Crystal & Symmetry & Method & Remark & Highest phonon wavenumber at q = 0 (without LO–TO splitting) [cm⁻¹] \\
\hline
Na2Zn2Si2O7 & P-1, triclinic & ML-r2SCAN+U & without LO-TO splitting & 1039 \\
NiV2O6 & P21/c & ML-DFT (r2SCAN) & without LO-TO splitting & 897 \\
Rb2PdF4 & P4/mmm, tetragonal & ML-DFT (r2SCAN) & without LO-TO splitting & 521 \\
AlF3 & P6322 & ML-DFT (r2SCAN) & without LO-TO splitting & 678 \\
Ta2As4Rh6C & P3, trigonal & ML-DFT (r2SCAN) & without LO-TO splitting & 601 \\
LaCo2AlO5 & C2/c, monoclinic & ML-PBEsol+U & without LO-TO splitting & 798 \\
Cs2SnH2Cl4 & I4/mmm & ML-HSEsol & without LO-TO splitting & 1866 \\
strontium selenide & Fm-3m, cubic & ML-r2SCANh & without LO-TO splitting & 139 \\
Tl4ScPu3S8 & P3, trigonal & ML-r2SCAN+rVV10 & without LO-TO splitting & 299 \\
Rh2Ni & Fd-3m, cubic & ML-DFT (r2SCAN) & without LO-TO splitting & 254 \\
CaZr2WO8 & I-42m, tetragonal & ML-DFT (r2SCAN) & without LO-TO splitting & 855 \\
Na7Hf4InF24 & P-3m1, trigonal & ML-DFT (r2SCAN) & without LO-TO splitting & 605 \\
calcium sulphate & P6_422, hexagonal & ML-r2SCANh & without LO-TO splitting & 1225 \\
NaAg3Sc4S8 & R-3m, rhombohedral & ML-DFT (r2SCAN) & without LO-TO splitting & 339 \\
SrPd4Al8 & I4/mmm, tetragonal & ML-DFT (r2SCAN) & without LO-TO splitting & 361 \\
C2H6N4LiO4P & C2/c & ML-r2SCAN+rVV10 & without LO-TO splitting & 3608 \\
CsHfReN4 & P-3, trigonal & ML-r2SCAN+rVV10 & without LO-TO splitting & 1044 \\
Ni(BF4)F & P-3m1, trigonal & ML-DFT (r2SCAN) & without LO-TO splitting & 1110 \\
ScBO3 & Cmc21 & ML-DFT (r2SCAN) & without LO-TO splitting & 1134 \\
Cd3SnTe5 & P1, triclinic & ML-r2SCAN+rVV10 & without LO-TO splitting & 185 \\
Sr4YZr4TaO16 & Imm2, orthorhombic & ML-DFT (r2SCAN) & without LO-TO splitting & 833 \\
sodium triniobate & Cm, monoclinic & ML-DFT (r2SCAN) & without LO-TO splitting & 949 \\
Ho9Er3I3BrO16 & C2/m, monoclinic & ML-DFT (r2SCAN) & without LO-TO splitting & 654 \\
InBiAsPSe2S6 & P-1, triclinic & ML-r2SCAN+rVV10 & without LO-TO splitting & 543 \\